Estimates, from a fitted model

# ML-estimated elastic modulus E [GPa]
Pt₀.₀₃Ni₀.₉₇O = 228
Si₂Cu = 140
Sm₄TaGeP₂ = 126
LuBr₂ = 30.7
Na3BiO3 = 56
GdHfNb = 86
Hf₀.₃Ta₀.₇Zn₂ = 192
P1̄ Ca₄Te₆Cl₆O₁₃ = 41.0